These calculated values have been blurred a little, so none is exact.

In approximate r²SCAN, the minimum energy found with respect to the nearest pair for charge 0 and defect–defect distance 4.85 Å associated with the complex formed by an O vacancy and C replacing O (V_O–C_O) in monoclinic zirconium oxide (#14) is 1.14 eV.
Q: What is the approximate r²SCAN migration barrier for 3D diffusion for migration of the Mo interstitial in zinc-blende ZnTe (q=0) (remark: The search reached its limit of time before it had tried every likely hop, so a lower path is likelier than usual; At the highest saddle the closed shell isn't the lowest electronic state; If the spin changes on the way, to 4 unpaired electrons, the barrier in r2SCAN could be as low as 0.58 eV; If the spin changes on the way, to 4 unpaired electrons, the barrier in HSE06 could be as low as 0.59 eV; If the spin changes on the way, to 2 unpaired electrons, the barrier in r2SCAN in the smaller cell could be as low as 1.16 eV)? A: about 1.91 eV.
[approximate r2SCAN with hybrid band edges] The valence-edge offset (barrier for holes from WSe₂ into Ho₀.₉Ge₀.₁O₁.₅₅) for Ho₀.₉Ge₀.₁O₁.₅₅ on top of ML WSe₂ (remark: a learned potential made the glass; this method failed its lab check; 4f levels left out) is about 0.97 eV.
In the approximate r2SCAN (VASP, relaxed, spin orbit: False) description of In substituting for Si in atomic plane 3 of the interface between amorphous Ti₀.₅₀(Si,Ge)0.50 and Si₀.₅Ge₀.₅ (site 2, coordinated by 2 Ge and 2 Si, sample 9), the ΔΦBn is about 0.41 eV.
According to approximate r2SCAN+rVV10 with HSE06 band edges, the CBO (BN relative to PtTeSe) for the 2D heterostructure BN/PtTeSe equals 3.58 eV.
The approximate HSE06 functional places the association energy ((Mg_Hf-Ti_Hf) (q = +1) formed from Mg_Hf (q = +1) + Ti_Hf (q = 0), positive = bound) for Mg on Hf's site next to Ti on Hf's site in HfO2 (Pca21) (remark: the host may rearrange around Mg_Hf–Ti_Hf(+1); a lower state of Mg_Hf–Ti_Hf(+1) may be missing; the host may rearrange around Mg_Hf(+1)) at about 0.7 eV.
Estimated transition level ε(0/-) measured from the VBM for the complex formed by Y replacing Al and C replacing N (Y_Al–C_N) in w-aluminium nitride (approximate HSE06): 1.90 eV.
Turning to the complex formed by Sr replacing Zr and C replacing O (Sr_Zr–C_O) in monoclinic zirconium oxide (#14) (remark: the host may rearrange around Sr_Zr(0)), the approximate HSE06 association energy (neutral pair from neutral constituents, positive = bound) amounts to 5.2 eV.
Approximate HSE06 puts the association energy (p-type limit, EF = Ev, positive = bound) for the complex formed by C replacing N and Be replacing Al (C_N–Be_Al) in 2H-aluminium nitride (remark: Be_Al–C_N(+6) can rearrange into a lower defect; Be_Al–C_N(+6) may not be converged; C_N(+5) may not be converged) at about 4.20 eV.
